Surrogate-model predictions

Crystal & Method & Remark & Work of separation W$_{sep}$ [J/m²] \\
\hline
413 MAX phase AlTi$_4$N$_3$(0001)/cubic AlP(111)A junction & ML-r2SCAN+rVV10 & this method failed a lab check: work of separation & 3.04 \\